Predictions of a model fitted to DFT for real and hypothetical materials.

According to ML-r²SCAN+rVV10, AsO<sub>3</sub>Br (P2<sub>1</sub>2<sub>1</sub>2<sub>1</sub>) has an average phonon wavenumber of 375 cm⁻¹.